Formula, Space group, Case, Theory, Remark, Result
Ra2Ga2LaO6F, Pmn2_1, -, ML-DD-r2SCANH with spin-orbit coupling, -, estimated VBM–CBM gap 5.7 eV
Pnma SrHfO3(001)/Fm-3m RbCl(100) interface, -, -, ML-r2SCAN+rVV10, this method failed a lab check, work per unit area to separate the interface into two free surfaces 0.5 J/m^2
Ca3As2, R-3c, "neutral vacancy on the Ca sublattice, Ca-rich", ML-r²SCAN, -, ΔEf 4.2 eV
Mo-terminated Mo2B(001) (CuAl2 structure)–Rh(111) interface, -, -, ML-r2SCAN+rVV10, this method failed a lab check, reversible work per unit area to separate the interface into two free surfaces 5.8 J/m^2
Pm-3m HfRu(100) on P4/nmm Bi2OS2(001), -, -, ML-r2SCAN+rVV10 with HSE06 band edges, this method failed a lab check, n-type barrier height -0.4 eV
InAs/In0.75Al0.25P on InP(001), -, -, ML-HSE06+SOC, this method failed a lab check, valence band offset of InAs with respect to In0.75Al0.25P 0.6 eV
FeTa3P6O24, R3, -, ML-r2SCAN+U and HSE06, -, high-frequency dielectric constant 3.0
Pa2S5, C2/c, -, ML-r²SCAN, -, high-frequency dielectric constant 13
SnNiHf, F-43m, Mn-for-Sn substitution, ML-HSE, further charges may be stable, trap level Et − Ev (0/-) 0.2 eV
Al5MnAuLa, Imm2, -, ML-r²SCAN, -, plasma frequency 3.3 eV
AlSc4LiS8, F-43m, "vacancy on the S sublattice, under the most favorable growth conditions for the defect", ML-r2SCAN with HSE06 band edges, further charges may be stable, formation energy with the Fermi level at midgap 0.3 eV
GaYMgO4, Imma, "neutral vacancy on the O sublattice, O-rich", ML-r2SCAN+U, -, ΔEf 5.6 eV
GaMg2BiO6, P2/m, -, ML-r²SCAN, -, bulk elastic modulus 152 GPa
film of CoSi2 on AlGaAs2(001), -, -, ML-r²SCAN, -, interfacial energy 1.6 J/m^2
Ga4Zn7Sc3(041), Cm, -, ML-r²SCAN, -, workfunction 4.2 eV
amorphous Ta22.1Si6.3Al1.5O70.1, -, -, ML-r²SCAN, a learned potential made the glass, DC dielectric constant 13
TiBS(111), Cmcm, -, ML-r2SCAN+rVV10, -, workfunction 4.5 eV
amorphous Sn18Al11.6Si5.6O64.7, -, -, ML-r2SCAN+rVV10, a learned potential made the glass, formation energy -2.3 eV per atom
V2MnCl6, P4_2/mnm, -, ML-r2SCAN+U, -, shear modulus 18 GPa
C14H20ClF, P2_1, -, ML-HSE, -, estimated VBM–CBM gap 5.4 eV
Pd2TcReAl3Zr3, Cmcm, -, ML-r²SCAN, -, estimated VBM–CBM gap 0.0 eV
Sc6Pd5, Cmmm, -, ML-r²SCAN, -, shear modulus 34 GPa
In2TeSe, P-6m2, -, "ML-r2SCAN+rVV10, quasi-harmonic to first order", -, mean linear thermal expansion coefficient at 300 K from r2SCAN 10 10⁻⁶/K
Pt3Co(111), Pm-3m, -, ML-RPBE, -, RPBE ΔE_ads(*Cl) -0.5 eV
BiKSeO6(0001), P312, -, ML-r²SCAN, -, ionization potential 5.6 eV
amorphous Ti17.2Si14.2Ta1.7O66.9, -, -, ML-r²SCAN, a learned potential made the glass, DC dielectric constant 11
"SrHfO3/YAlO3 heterojunction, (001) orientation, at the in-plane lattice constant of K0.5Ag0.5TaO3", -, -, an ML model of a dielectric-dependent hybrid+SOC, this method failed a lab check, valence band offset of SrHfO3 with respect to YAlO3 -0.4 eV
ZrCaO3, R-3, -, ML-HSE, -, estimated VBM–CBM gap 6.4 eV
Ba2F5(001), C2/m, -, ML-r²SCAN, -, ionization potential 7.9 eV
amorphous Si50Al39Sr11 oxide, -, -, ML-r²SCAN, a learned potential made the glass, estimated band gap (tail states included) 4.5 eV
film of ErS on AlP(110), -, -, ML-r2SCAN with HSE06 band edges, this method failed a lab check; 4f levels left out, n-type barrier height 0.8 eV
PdMn2Fr4F12, P1, 300 K, ML-r2SCAN+U, -, κL (isotopically pure) 0.6 W m⁻¹ K⁻¹